Surrogate-model predictions

## InGaZnO₄ [P2/m], niobium on the gallium site adjacent to aluminum on the zinc site, ordered alloy structure
ML-hybrid DFT (HSE06) results
Eb (Al_{Zn}⁺ + Nb_{Ga}²⁺ ⇌ (Al_{Zn}–Nb_{Ga})³⁺, positive if bound): -0.54 eV

## β-Si₃N₄, beryllium on the silicon site adjacent to aluminum on the silicon site
estimated hybrid DFT (HSE06) results
Eb (Fermi level at the conduction band minimum, positive if bound): -1.29 eV